Approximate values from a learned model for materials that may not exist.

With ML-r2SCAN+rVV10 with HSE06 band edges, we obtain for a film of cubic NiAl(111) on cubic La2Hf2O7(110) (remark: this method failed a lab check) an electron barrier of 1.86 eV. Calculations on MoSe2 monolayer contacted by RhTe2 with ML-r2SCAN+rVV10 with HSE06 band edges (remark: this method failed a lab check) yield an electron barrier of 0.99 eV.